Within ML-r²SCAN+rVV10, C16H15NBr2S (P-1) is found to have a hole mass of 8.2 m_e. AuGaS2 (#9) (carriers: holes) was studied in ML-HSE06 with spin-orbit coupling where it matters, averaged at 300 K, over all directions, where its mean hole mass in HSE06 equals 0.50 mₑ. Within ML-r²SCAN+U+rVV10, MnGa2Br4Cl4 (#12) is found to have a hole mass of 11.6 m_e. Within ML-r²SCAN+U+rVV10, Rb3TiI6 (#15) is found to have a hole mass of 9.6 m_e.